| Compound | Symmetry | Theory | Bulk modulus K [GPa] |
|---|---|---|---|
| CeCo4B4-type DyRh₄B₄ | - | ML-r2SCAN | 245 |
| triclinic C₂₀H₂₂N₄O₆ | No. 2 | ML-r²SCAN+rVV10 | 15.5 |
| CsAg2VSe3S | C2 | ML-r²SCAN+rVV10 | 20.0 |
| tetragonal KIn₃Fe(C₂O₄)₃ | No. 134 | ML-r²SCAN+U | 46.5 |
| rhombohedral SbHCl₆ | No. 160 | ML-r²SCAN+rVV10 | 10.9 |
| Ti4IrAg | P-42m | ML-r2SCAN | 154 |
| tetragonal Na₂Y₂Hg₃ | No. 99 | ML-r²SCAN+rVV10 | 31.4 |
| RbHf2Zr2Cu5 | P63/mmc | ML-r2SCAN | 60 |
| Sc3AsP2 | P-3m1 | ML-r2SCAN | 99 |
| hexagonal Lu₂MoFe₃ | No. 194 | ML-r2SCAN | 107 |
| tetragonal V₉NiSi₆ | No. 121 | ML-r²SCAN+rVV10 | 200 |
| Bi2TiTeO8 | P2221 | ML-r2SCAN | 104 |
| cubic Co₃Se₄ | No. 227 | ML-r2SCAN | 88 |
| monoclinic CsNbO(P₂O₇) | No. 14 | ML-r2SCAN | 28.3 |
| cubic BaV₂F₁₂ | No. 203 | ML-r2SCAN | 20.4 |
| Sn2TlS6 | P21/c | ML-r²SCAN+rVV10 | 27.1 |